Neural-network predictions for known or invented materials.

## hexagonal Cu4EuMn2O12Ru4 (#186)
ML-DFT-r2SCAN results
largest local moment: 6 μ_B

## monoclinic Bi2OV2 (#4)
ML-r²SCAN+rVV10 results
largest local moment: 1.7 μ_B

## tetragonal Al2Fe2H12Sr (#115)
ML-DFT-r2SCAN results
largest local moment: 0.8 μ_B

## tetragonal CdCu3O4 (#131)
ML-PBE0 results
largest local moment: 0.6 μ_B